Estimates, from a fitted model

For each compound: ML-estimated formation energy [eV/at.]; ML-estimated bulk modulus [GPa]
CuBr₂O₆: -0.17 23.2
Au₂SnGa intermetallic (space group Fm3̄m): -0.17 92
SiGaP₆: -0.25 66
MoSF₄: -2.11 12.6
cesium ytterbium copper oxide CsYbCuO₃ (space group Cmcm): -2.23 59
InP₂B: -0.20 105
Mn2Cr2SiNi2O12: -1.98 106
Zn2CdAs2Se6: -0.44 34.3
Na2PbBr6: -1.18 14.7
Fe2SiO4F2 (space group Pnma): -2.45 115
rubidium yttrium fluoride RbYF₄ (space group P6̄): -4.00 51
Tm₂Ni₃Al₆ intermetallic: -0.63 113
La4In3CoO12: -2.78 160
SrSb₃Cl₁₁: -1.34 17.5
CaMg intermetallic: -0.11 26.3
BaI₂F₈: -2.18 18.8
cobalt manganese oxide Co₁.₁₆Mn₁.₈₄O₄: -1.82 175
SbF₅: -2.26 14.2
GaS3: -0.60 23.3
barium cobalt oxide Ba₃Co₂O₆: -2.26 104
cobalt dysprosium oxide Co₃Dy₄O₉: -2.86 152
potassium germanide KGe₄: -0.11 45.5
Pt0.02Mn0.98O2.01H0.02: -1.78 192
Na₃InPbC₄N₈: -0.13 44.9